ML estimates for possibly hypothetical materials (not first-principles results):

When ScNi2GePd [F-43m] is calculated with ML-r²SCAN, the compression modulus is 158 GPa.
We ran ML-r2SCAN+rVV10 on LiGaGe6 [P61] and found that its compression modulus is 64 GPa.
We ran ML-r2SCAN+rVV10 on Na$_2$MgZrP$_2$O$_{12}$S [Cc, no. 9] and found that its compression modulus is 75 GPa.
We ran ML-r2SCAN+U on Ra$_2$PdO$_6$H$_6$ [P2$_1$/c, no. 14] and found that its compression modulus is 43.0 GPa.